Estimates from a network trained on simulations for real and hypothetical materials (not simulated directly).

## Pm3̄m BaZrO₃(100) covered by Fm3̄m BaO(100)
ML-r2SCAN+rVV10 results
remark: this method failed a lab check
ideal work of separation (W_sep): 2.84 J/m^2